Machine-learning estimates, not calculations

formula & theory & remark & separation work [J/m^2] \\
\hline
film of Pm-3m ZrRu(100) on P63/mmc Nb2AlC(0001) & ML-estimated r2SCAN+rVV10 & - & 5.43 \\
film of P63/mmc Ti2GaN(0001) on Cmcm CaTi2O4(010) & ML-estimated r2SCAN+rVV10 & - & 4.12 \\
film of Im-3m Fe(110) on Pnma Ca2Ge(100) & ML-estimated r2SCAN+rVV10 & this method failed a lab check: work of separation & 1.2 \\
film of Pa-3 PdSb2(100) on P63/m LaBr3(11-20) & ML-estimated r2SCAN+rVV10 & this method failed a lab check: work of separation & 0.26 \\
P63/mmc Hf(10-11) on Fm-3m NaCl(100) & ML-estimated r2SCAN+rVV10 & this method failed a lab check: work of separation & 0.55 \\
film of Cmcm La3TaO7(001) on P21/c LaTaO4(001) & ML-estimated r2SCAN+rVV10 & - & 1.92 \\
P63/m Nb3Te4(10-10) on Fm-3m NbN(100) & ML-estimated r2SCAN+rVV10 & - & 1.43 \\
film of Pm-3m CoAl(110) on Pm-3n V3Si(110) & ML-estimated r2SCAN+rVV10 & - & 4.62 \\